Output of a DFT surrogate for real and hypothetical materials (not first-principles results).

Calculations on AcYK2S4 (#10) with ML-HSE06 yield an estimated bandgap of 3.4 eV.
Calculations on C on O's site in LaCuO2 (R-3m) with ML-HSE06 (remark: further charges may be stable) yield a (0/-1) level relative to the valence band maximum of 2.5 eV.
With ML-r²SCAN+rVV10 with HSE06 band edges, we obtain for a Pd(110) contact to 1L PbI2 (remark: this method failed a lab check) an electron Schottky barrier of 0.9 eV.
With ML-r²SCAN+rVV10 with HSE06 band edges, we obtain for Ta3N5(110) (Cmcm) on a ZnSe(100) (F-43m) substrate a valence band offset Ev(Ta3N5) − Ev(ZnSe) of -0.9 eV.